Source of all values: a machine-learned model estimating the named method's output, not calculations or measurements. Some random noise has been added.

For PdCu₃ on Si(111) with one Ta atom in an interstitial position at the interface (remark: an idealized interface), we find the surrogate r2SCAN meta-GGA interface segregation energy to be -1.55 eV.
The surrogate r2SCAN meta-GGA segregation energy per atom (most stable interface position minus a position inside the semiconductor) for a substitutional As atom located at the Si(100)/LaC₂ boundary (remark: an idealized interface) is -1.55 eV.
The surrogate HSE06 hybrid DFT functional places the binding energy of the complex (neutral pair from neutral constituents, > 0 is attractive) for the Zr_i–S_O pair in monoclinic zirconium dioxide at 0.6 eV.
The surrogate r2SCAN meta-GGA value of the segregation energy (final minus initial energy as the dopant leaves the semiconductor interior for the best interface site) for an interface between Re (hcp) and SiGe(110) containing the Ru_i defect (remark: an idealized interface) is -2.47 eV.
For a system consisting of the CuAu(101)/TaB(111) interface with N at a coverage of 0.88 ML (remark: this method has passed no lab check, and failed one on pairs that react), the surrogate r2SCAN+rVV10 relaxed separation energy per unit area is about 0.8 J m⁻².
This section concerns Sc₀.₉Hf₀.₁O₁.₅₅ on Si(100) with an extra W atom between lattice sites at the interface (remark: an idealized interface; a learned potential made the glass), whose dopant segregation energy in surrogate r2SCAN meta-GGA is 0.33 eV.
Note on interstitial Fe next to interstitial Fe in zinc-blende SiGe (F-43m, an ordered alloy): binding energy (positive if they attract) (between neutral defects) with surrogate HSE06 hybrid DFT is 1.1 eV.
Surrogate r2SCAN meta-GGA | a single H interstitial in the interfacial region of HfH₂ (relaxed from COD 2310961)/Si(111) (remark: an idealized interface) | energy of segregation (dopant at the optimal interface site minus dopant in the semiconductor) | -1.23 eV
Going by surrogate r2SCAN meta-GGA, the relaxed separation energy per unit area for the Ba(110)/Y-terminated YB₂(112̄1) boundary decorated with Cr impurities at 5.8e14 cm⁻² (remark: not checked against measurements) should be 1.2 J m⁻².
Within surrogate r2SCAN+rVV10, the relaxed work of separation (cost per unit area of detaching the film, with the impurity on the more favourable face) for the In(101)-on-YF₃(111) interface carrying a sheet density of 1.4e15 Cl atoms per cm² (remark: this method failed a lab check: a work of adhesion's change between two substrates) comes to 0.4 J m⁻².
We consider an interface between ZrC (rock salt) and SiGe(100) containing a single Nb interstitial (remark: an idealized interface), for which the surrogate r2SCAN meta-GGA segregation energy (negative when the best interface site is more stable than a site inside the semiconductor) is -1.7 eV.
Property: interfacial dopant segregation energy; system: NiGe on Si(111) with an interstitial vanadium atom at the interface (remark: an idealized interface); surrogate r2SCAN meta-GGA value: -2.24 eV.
Applied to a layer of Sb(0001) on a substrate of La₂SiO₅(100) with 1.3e15 O atoms per square centimetre sandwiched between them (remark: this method failed a lab check: a work of adhesion's change between two substrates), surrogate r2SCAN+rVV10 gives the interfacial work of separation as 0.37 J m⁻².
Question: For Ir(111) bonded to baddeleyite-structured ZrO₂(1̄11) with an amount of H equivalent to 0.57 ML in between (remark: not checked against measurements), what is the relaxed separation work (lower of the values for leaving the impurity on the film or on the substrate) in surrogate r2SCAN meta-GGA? Answer: 0.33 J m⁻².
For the Zn interstitial attached to the B3V complex in diamond cubic silicon, we find the surrogate HSE06 hybrid DFT capture energy (drop in energy on adding one neutral interstitial to the neutral cluster) to be about 4.3 eV.
The predicted energy of segregation (dopant at the optimal interface site minus dopant in the semiconductor) for Sb substituting for Si at the Si(100) face beneath a layer of Zr₀.₉Y₀.₁O₁.₉₅ (remark: an idealized interface; a learned potential made the glass), using surrogate r2SCAN meta-GGA, is about -0.56 eV.
Turning to Sr(001) on Ti-terminated TiB₂(0001) with 0.83 ML of S between them (remark: this method has passed no lab check, and failed one on pairs that react), the surrogate r2SCAN+rVV10 relaxed separation work (lower of the values for leaving the impurity on the film or on the substrate) amounts to 1.73 J m⁻².
Surrogate HSE06 hybrid DFT predicts the binding energy (positive if they attract) (between neutral defects) for the Sr–B complex (Sr(Si)–B(i)) in diamond cubic Si (Fd-3m) to be 3.5 eV.
